To the reader: each result here is what a machine-learned model estimates the named functional would give, not a calculation or measurement. Some random noise has been added.

Note on a pair of adjacent defects in SiGe comprising Fe occupying one Si site and one Mg atom in place of a host Si atom (remark: all defects neutral): defect-defect binding energy with ML-HSE06 is 0.3 eV.
In this work, the binding energy for an interstitial Cl atom as a nearest neighbour of Ta at an interstitial site in GaP (F-43m) (remark: all defects neutral) at the ML-HSE06 level is about 1.3 eV.
Modelling a single Si atom replacing Ge immediately neighbouring one Sb atom in place of a host Ge atom in Ge (Fd-3m) (remark: all defects neutral) with ML-HSE06, one finds that the pairwise binding energy is 0.6 eV.
The predicted interfacial work of separation for Rh(001) on SiO2(0001) (quartz structure) with 2.9 atoms of Mg per square nanometre where the two meet (remark: this method failed a lab check: a work of adhesion's change between two substrates), using ML-r2SCAN+rVV10, is about 0.7 J/m2.
Applied to Cl on the O sublattice adjacent to Na substituting for Si in hafnon, HfSiO4, ML-HSE06 gives the neutral complex binding energy as 7.5 eV.
Here the binding energy (energy released when two neutral defects form a neutral pair) for the Zn_In substitutional defect and the P_As substitutional defect on neighbouring sites in In0.5Ga0.5As, with In and Ga in alternate (001) planes (the real alloy is mostly random) is given by ML-HSE06 as about 0.4 eV.
Method: ML-r2SCAN+rVV10; property: impurity-modified work of separation; structure: the Ru(0001)/BaSO4(100) (baryte structure) interface after the addition of 0.58 ML of O (remark: this method failed a lab check: a work of adhesion's change between two substrates); value: 0.5 J/m2.
Q: What is the ML-r2SCAN interfacial work of separation (both surfaces relaxed, impurity retained by the one that binds it more strongly) for an overlayer of Al3Sc(111) on VSi-ended A15-type V3Si(001) with a sheet density of 8.4e14 N atoms per cm² at the buried interface (remark: not checked against measurements)? A: 2.02 J/m².
[ML-HSE06] The full dissociation energy (cost of separating the cluster into a vacancy and individual dopants, all neutral) for the Sn2BeV complex in Si is 3.41 eV.
Evaluating the defect-pair binding energy for an interstitial Zn atom next to interstitial Li in GaP (F-43m) (remark: all defects neutral) with ML-HSE06 gives 1.0 eV.
As for In(101) deposited over 0.22 ML of S on aluminium diboride-type ScB2(10-11) (remark: not checked against measurements), the work of separation (relaxed separated slabs minus the joined interface, per unit area, with the impurity on its preferred side) with ML-r2SCAN comes out at 0.9 J/m2.
ML-r2SCAN+rVV10 interfacial work of separation for a film of CuAu(101) on Ni2Si(210) (Co2Si structure) with 6.4e14 C atoms per square centimetre at the interface (remark: this method has passed no lab check, and failed one on pairs that react): 2.4 J/m².
System: the nearest-neighbour pair of S occupying one Si site and one Ni atom in place of a host Si atom in SiGe; functional: ML-HSE06; pair binding energy (energy of the isolated neutral defects minus that of the neutral pair): 1.79 eV.
With ML-r2SCAN+rVV10, the interfacial work of separation for the Ru(0001)/TaN(10-10) (tungsten carbide structure) interface with an amount of Ti equivalent to 1/4 ML (remark: this method has passed no lab check, and failed one on pairs that react) is 3.5 J/m2.
The work of separation (relaxed, with the impurity staying on whichever surface gives the lower energy) that ML-r2SCAN+rVV10 assigns to an overlayer of Re(0001) on TiO2(101) (rutile structure) with 3/4 ML of O at the buried interface (remark: this method failed a lab check: a work of adhesion's change between two substrates) is 0.44 J/m2.
Using ML-r2SCAN+rVV10, we find that the relaxed work of adhesion for Ru(0001) on baddeleyite-type HfO2(001) with B at a coverage of 1/2 ML where the two meet (remark: this method failed a lab check: a work of adhesion's change between two substrates) is 2.3 J/m².
For the relaxed adhesion energy (work per area to split the interface, minimized over which surface keeps the impurity) of a film of In(101) on B-ended CuAl2-type Mo2B(001) with 0.55 ML of C at the interface (remark: not checked against measurements), ML-r2SCAN yields 0.9 J/m².
The ML-HSE06 defect-defect binding energy for an extra Hf atom between lattice sites paired with a single Zn atom replacing Si at nearest-neighbour distance in silicon (remark: all defects neutral) is about 2.3 eV.
